Zr2Ag on GaN(0001) | ML-r2SCAN with HSE06 band edges (remark: this method failed a lab check) | electron barrier height: 1.0 eV
c-BN(110) covered by YGa2 | ML-r2SCAN with HSE06 band edges (remark: this method failed a lab check) | electron barrier height: 2.5 eV